Estimates for ideal, clean interfaces

Formula  Theory  Remark  Result
Im-3m Fe(110) on I-43d Y2C3(110)  ML-r2SCAN+rVV10  -  work of separation (WoS) 2.25 J/m^2
GaAs(100)/SrO$_2$(001) interface  ML-r2SCAN+rVV10  -  work of separation (WoS) 0.57 J/m^2
TiSi(210)/ZnO$_2$H$_2$(001) interface  ML-r2SCAN+rVV10  this method failed a lab check: work of separation  work of separation (WoS) 1.53 J/m^2
MgGeN$_2$(010)/Gd$_3$NbO$_7$(010) interface  ML-r2SCAN+rVV10  -  work of separation (WoS) 1.26 J/m^2
Bi(0001) coating on TiO$_2$(110) (rutile type)  ML-r2SCAN+rVV10  this method failed a lab check: a work of adhesion's change between two substrates  interfacial cleavage energy 0.5 J/m^2
Hf(0001) coating on antifluorite-type Na$_2$O(111)  ML-r2SCAN+rVV10  this method failed a lab check: a work of adhesion's change between two substrates  interfacial cleavage energy 0.62 J/m^2
Co$_2$AlSi$_2$(01-11)/KAuO$_2$(010) interface  ML-r2SCAN+rVV10  this method failed a lab check: work of separation  work of separation (WoS) 0.36 J/m^2
P63/mmc AlTi4N3(0001) on P4/nmm BiOF(001)  ML-r2SCAN+rVV10  this method failed a lab check: work of separation  work of separation (WoS) 2.42 J/m^2
RhTe(10-11)/NdAlO$_3$(10-14) interface  ML-r2SCAN+rVV10  this method failed a lab check: work of separation  work of separation (WoS) 0.85 J/m^2
LaOF(100)/ZrOS(110) interface  ML-r2SCAN+rVV10  -  work of separation (WoS) 2 J/m^2
Pd$_2$Ge(10-10)/HoTl(110) interface  ML-r2SCAN+rVV10  -  work of separation (WoS) 2.81 J/m^2
Fm-3m DyH2(110) on P-31m Ta2N(10-10)  ML-r2SCAN+rVV10  -  work of separation (WoS) 2.51 J/m^2
P63/mcm Sc5Si3(10-10) on Pnma BaCl2(100)  ML-r2SCAN+rVV10  this method failed a lab check: work of separation  work of separation (WoS) 0.91 J/m^2
Ca$_2$Si(100)/rhombohedral Ga$_2$O$_3$(0001) interface  ML-r2SCAN+rVV10  -  work of separation (WoS) 2.51 J/m^2
F-43m BAs(110) on C2/m Sc2Si2O7(010)  ML-r2SCAN+rVV10  -  work of separation (WoS) 0.45 J/m^2
Mo$_3$Si(111)/cubic HfO$_2$(111) interface  ML-r2SCAN+rVV10  this method failed a lab check: work of separation  work of separation (WoS) 1.87 J/m^2
Ti(10-11)/CrB$_4$(001) interface  ML-r2SCAN+rVV10  -  work of separation (WoS) 5.46 J/m^2
PdSi(101)/CuAu(110) interface  ML-r2SCAN+rVV10  -  work of separation (WoS) 2.66 J/m^2
L10 MnPt(110)/orthorhombic Ag2BaSnSe4(010) interface  ML-r2SCAN+rVV10  this method failed a lab check: work of separation  work of separation (WoS) 1.6 J/m^2
Ag(110)/TiO(20-1) interface  ML-r2SCAN+rVV10  -  work of separation (WoS) 1.84 J/m^2
YPtSb(110)/ZnSnP$_2$(110) interface  ML-r2SCAN+rVV10  -  work of separation (WoS) 1.39 J/m^2
CuTe(001)/Ba$_3$SnO(100) interface  ML-r2SCAN+rVV10  -  work of separation (WoS) 1.35 J/m^2
NbP(001)/ScSi(010) interface  ML-r2SCAN+rVV10  -  work of separation (WoS) 2.99 J/m^2
Im-3m Li(100) on P213 FeSi(100)  ML-r2SCAN+rVV10  this method failed a lab check: work of separation  work of separation (WoS) 2.26 J/m^2
Os(0001) on SiC(110) (zinc blende structure)  ML-r2SCAN+rVV10  this method failed its lab check  interfacial cleavage energy 4.11 J/m^2
Gd$_2$BiO$_2$(101)/HfRu(111) interface  ML-r2SCAN+rVV10  -  work of separation (WoS) 2.64 J/m^2
MgH$_2$(100)/Cu$_2$CdGeTe$_4$(001) interface  ML-r2SCAN+rVV10  -  work of separation (WoS) 0.66 J/m^2
Pm-3m LaCd(111) on I4/mmm TiH2(101)  ML-r2SCAN+rVV10  -  work of separation (WoS) 1.54 J/m^2
WC(10-10)/AgAlS$_2$(101) interface  ML-r2SCAN+rVV10  this method failed a lab check: work of separation  work of separation (WoS) 1.52 J/m^2
CaO(100)/Sr$_3$SiO(010) interface  ML-r2SCAN+rVV10  -  work of separation (WoS) 0.56 J/m^2
P-6m2 WC(10-10) on Pnma SrZrO3(010)  ML-r2SCAN+rVV10  this method failed a lab check: work of separation  work of separation (WoS) 1.5 J/m^2
LaMg(111)/Ba$_5$Ta$_4$O$_{15}$(0001) interface  ML-r2SCAN+rVV10  this method failed a lab check: work of separation  work of separation (WoS) 1.95 J/m^2